In place of calculations or measurements, all entries below give a machine-learned model's estimate of what the named method would yield. Some random noise has been added.

Evaluating the relaxed work of separation for a layer of Pd(111) on a substrate of polar orthorhombic hafnia-structured HfO2(210) with B at a dose of 9.6e14 cm^-2 sandwiched between them (remark: not checked against measurements) with ML-predicted DFT (r2SCAN) gives 1.53 J/m².
The ML-predicted r2SCAN+rVV10 prediction for the relaxed adhesion energy (work per area to split the interface, minimized over which surface keeps the impurity) of a layer of Pt(001) on a substrate of SrF2(111) with 7.8 Cr atoms per square nanometre sandwiched between them (remark: this method failed a lab check: a work of adhesion's change between two substrates) is about 1.3 J/m².
As for the defect in diamond-cubic germanium (Fd-3m) made by adding the Fe_i defect to a monovacancy with three Se substituted in its first shell, the interstitial trapping energy (energy before capture minus energy after, neutral charge states throughout) with ML-predicted hybrid DFT (HSE06) comes out at 1.98 eV.
Note that the ML-predicted hybrid DFT (HSE06) binding energy Eb (neutral defects, > 0 is attractive) for B on Ce's site next to interstitial O in ceria (CeO2) (Fm-3m) is 0.6 eV.
Applied to the (Bi_Ga–Mg_In) defect complex in monoclinic InGaZnO4 (IGZO) (P2/m, chemically ordered alloy), ML-predicted hybrid DFT (HSE06) gives the binding energy Eb (neutral defects, positive if bound) as about 2.21 eV.
Modelling a single NGaV defect in Si-I with ML-predicted hybrid DFT (HSE06), one finds that the overall cluster binding energy (all species neutral, positive when more stable than the fully separated parts) is 3.51 eV.
